Rough figures, taken from calculations and perturbed at random

zincblende Si0.5Ge0.5, substitutional boron impurity at the germanium site complexed with a substitutional boron impurity at the germanium site (B_Ge–B_Ge), chemically ordered alloy / approximate HSE / binding energy for (B_Ge–B_Ge)′′ from B_Ge′ + B_Ge′ (> 0 is attractive): -0.5 eV
beta-gallia (C2/m), vacancy on the gallium sublattice complexed with a substitutional indium impurity at the gallium site (V_Ga–In_Ga) / approximate HSE (remark: In_Ga–v_Ga can rearrange into a lower defect; v_Ga can rearrange into a lower defect) / binding energy for (In_Ga–V_Ga)^× from In_Ga^× + V_Ga^× (> 0 is attractive): -0.26 eV
monoclinic ZrO2 (P21/c), Mg on Zr's site next to Y on Zr's site / approximate HSE (remark: the host may rearrange around Mg_Zr(+1)) / binding energy for (Mg_Zr–Y_Zr)^× from Mg_Zr^• + Y_Zr′ (> 0 is attractive): 1.01 eV
monoclinic HfO2 (P21/c), Y on Hf's site next to interstitial H / approximate HSE / binding energy for Fermi level in the middle of the gap (> 0 is attractive): 0.36 eV
hexagonal boron nitride, vacancy on the nitrogen sublattice complexed with a substitutional silicon impurity at the boron site (V_N–Si_B) / approximate HSE / binding energy for (Si_B–V_N)′ from Si_B′ + V_N^× (> 0 is attractive): 4.25 eV
gallium(III) nitride, hydrogen interstitial defect complexed with a vacancy on the gallium sublattice (H_i–V_Ga) / approximate HSE / binding energy for neutral defects (> 0 is attractive): 4.83 eV
bixbyite yttrium(III) oxide, oxygen interstitial complexed with a substitutional silicon impurity at the yttrium site (O_i–Si_Y) / approximate HSE / binding energy for (Si_Y–O_i)^• from Si_Y^• + O_i^× (> 0 is attractive): 0.75 eV
rutile stannic oxide (P42/mnm), substitutional zinc impurity at the tin site complexed with a substitutional zinc impurity at the tin site (Zn_Sn–Zn_Sn) / approximate HSE (remark: the host may rearrange around Zn_Sn–Zn_Sn(0)) / binding energy for neutral defects (> 0 is attractive): 1.63 eV
elemental silicon, phosphorus on a lattice site complexed with carbon on a lattice site (P_Si–C_Si) / approximate HSE / binding energy for (C_Si–P_Si)^× from C_Si^× + P_Si^• + e⁻ (> 0 is attractive): -0.52 eV
monoclinic indium gallium zinc oxide (P2/m), zinc-on-gallium antisite complexed with a substitutional lithium impurity at the zinc site (Zn_Ga–Li_Zn), chemically ordered alloy / approximate HSE / binding energy for neutral defects (> 0 is attractive): 0.34 eV
rutile germanium oxide, substitutional nitrogen impurity at the oxygen site complexed with a substitutional aluminum impurity at the germanium site (N_O–Al_Ge) / approximate HSE (remark: Al_Ge–N_O(+4) may not be converged; the host may rearrange around N_O(+4)) / binding energy for (Al_Ge–N_O)^•••• from Al_Ge^× + N_O^•••• (> 0 is attractive): 3.58 eV
zinc(II) selenide, vacancy on the zinc sublattice complexed with a substitutional chlorine impurity at the selenium site (V_Zn–Cl_Se) / approximate HSE / binding energy for (Cl_Se–V_Zn)′ from Cl_Se^• + V_Zn′′ (> 0 is attractive): 1.48 eV